Machine-learning estimates for known or invented materials (not simulated directly)

PdH/AlGaAs₂(001) interface by ML-r²SCAN with HSE06 band edges (remark: this method failed a lab check) => electron Schottky barrier 1.0 eV
monolayer GaS on Nb(110) by ML-r²SCAN+rVV10 with HSE06 band edges (remark: this method failed a lab check) => electron Schottky barrier 1.5 eV
triclinic NaAgZr₂F₁₁ in P-1 by ML-HSE06 => optical permittivity ε_opt 2.3
Si₀.₈₄₃₇₅Ge₀.₁₂₅Sn₀.₀₃₁₂₅/Ge₀.₀₃₁₂₅Si₀.₉₆₈₇₅ heterostructure on Si₀.₅Ge₀.₅(001) by ML-HSE06+SOC (remark: this method failed a lab check) => VBO (Si₀.₈₄₃₇₅Ge₀.₁₂₅Sn₀.₀₃₁₂₅ relative to Si₀.₉₆₈₇₅Ge₀.₀₃₁₂₅) 0.1 eV
orthorhombic PrCuGe₂ in Cmcm, (1 3 0)-oriented surface by ML-r²SCAN+rVV10 => vacuum work function 3.9 eV
R3m BaTiO₃(11-20) grown on F-43m ZnTe(110) by ML-r²SCAN+rVV10 (remark: this method failed a lab check) => work of separation 0.7 J/m2
Ru/GaSb(110) interface by ML-r2SCAN => interfacial energy 1.1 J/m2
Zr₅Si₃/SiGe(110) interface by ML-r²SCAN with HSE06 band edges (remark: this method failed a lab check) => electron Schottky barrier 0.5 eV
orthorhombic HfZrZnN in Cmcm by ML-r2SCAN => estimated VBM–CBM gap 0.0 eV
In3Al8SbP12 in P1, temperature: 300 by ML-r2SCAN => mean κ_lat at 300 K with no phonon–isotope scattering (r2SCAN phonon BTE) 11 W/(m K)
amorphous Ge18Li20Se62 by ML-r2SCAN (remark: a learned potential made the glass) => DC dielectric constant 10
cubic FrKAc₂Po₄ in P-43m by ML-r²SCAN+rVV10 => m_h 1.0 m₀
film of P4₁2₁2 SiO₂(101) on Amm2 BaTiO₃(100) by ML-r²SCAN+rVV10 with HSE06 band edges => VBO (SiO₂ relative to BaTiO₃) -1.4 eV
a-SnAsTeSe (atomic ratio Sn:As:Te:Se = 13:3:7:77) by ML-r²SCAN+rVV10 (remark: a learned potential made the glass) => formation energy -0.1 eV atom⁻¹
trigonal Na₂Y₅B₈ in P-3m1 by ML-PBEsol => ρ(300 K) 29 μΩ-cm
tetragonal BaCrIn₃Fe₂ in P4/mmm by ML-r2SCAN => ω_p 2.6 eV